- La$_4$Mg$_3$Sn (R$\bar{3}$m, #166): ML-r2SCAN+rVV10 ħω_p 2.33 eV
- Pt$_3$Si$_2$ (Cmcm, #63): ML-r²SCAN ħω_p 5.31 eV
- ZnScTe (R$\bar{3}$m, #166): ML-r2SCAN+rVV10 ħω_p 1.78 eV
- CaNd4Si2 (P42/mnm): ML-r²SCAN ħω_p 1.72 eV